The numbers that follow are not calculations or measurements: all are machine-learned estimates of what the specified method would give. Some random noise has been added.

The ML-estimated HSE06 neutral-interstitial binding energy for interstitial Li added to the Bi2V cluster in Ge is 0.7 eV.
Q: What is the ML-estimated r2SCAN relaxed separation energy per unit area for the Y(0001)/β-YF3-type YF3(010) interface with 5.4 atoms of B per square nanometre (remark: not checked against measurements)? A: 0.94 J/m².
Note on the Rh(111)-on-PtCoO2(11-20) (delafossite structure) interface carrying an amount of N equivalent to 1/4 ML (remark: not checked against measurements): relaxed film-substrate work of separation with ML-estimated r2SCAN is 2.04 J/m².
Entry for Te on the Ge sublattice and substitutional Bi on the Ge site side by side in Ge: ML-estimated HSE06 neutral-pair binding energy (positive when the pair is more stable than its separate neutral parts) = 0.44 eV.
When Be occupying one Sn site and substitutional Au on the Sn site side by side in litharge-type SnO is treated with ML-estimated HSE06, the binding energy (energy released when two neutral defects form a neutral pair) is 0.6 eV.
Applied to a pair of adjacent defects in Si comprising substitutional Zr on the Si site and the Mo interstitial, ML-estimated HSE06 gives the binding energy (separated minus paired, all defects neutral) as about 1.50 eV.
ML-estimated HSE06 binding energy (separated minus paired, all defects neutral) for a pair of adjacent defects in SiGe, ordered as zinc blende (the real alloy is random) comprising Hf occupying one Si site and substitutional Br on the Ge site: 2.04 eV.
ML-estimated HSE06 pair stabilization energy (energy saved by combining two neutral defects into a neutral complex) for a defect pair in GaN (P63mc) with Pt at a site normally held by Ga next to a single F interstitial: about 2.27 eV.
The ML-estimated HSE06 value of the pair binding energy (energy of the isolated neutral defects minus that of the neutral pair) for F occupying one N site adjacent to S at an interstitial site in cubic BN is 5.8 eV.
For a layer of Co(0001) on a substrate of tetragonal zirconia-type HfO2(001) with N impurities at 3.1e14 cm⁻² sandwiched between them (remark: not checked against measurements), the film-substrate work of separation (including relaxation, with the impurity remaining on the surface where it is more stable) at the ML-estimated r2SCAN level of theory is 1.2 J/m².
The entry for the Ta_i defect at the interface that Si(001) forms with Er (remark: an idealized interface) records the ML-estimated r2SCAN bulk-to-interface segregation energy as -2.18 eV.
According to ML-estimated HSE06, the attachment energy (one extra neutral interstitial joining a neutral cluster, positive if bound) for a vacancy with three Sn on neighbouring lattice sites in germanium with one Ni atom in an interstitial position attached equals 2.1 eV.
In ML-estimated r2SCAN, the interface segregation energy associated with one In atom in place of a host Si atom placed at the Sc5Si3 (Mn5Si3 type)-on-SiGe(001) interface (remark: an idealized interface) is -1.2 eV.
The predicted neutral-pair binding energy for the Zr_Si substitutional defect immediately neighbouring one Ni atom in an interstitial position in SiC (F-43m), using ML-estimated HSE06, is about 0.2 eV.
ML-estimated r2SCAN | a single Bi atom replacing Si at the buried interface of RuO2 (rutile type)-covered SiGe(110) (remark: an idealized interface) | segregation energy (dopant energy at the best interface site minus that inside the semiconductor) | -0.81 eV
